formula; space group; theory; density of states at the Fermi energy [per eV per atom]
LaRh3Pt2; C2/m, monoclinic; ML-r²SCAN; 0.8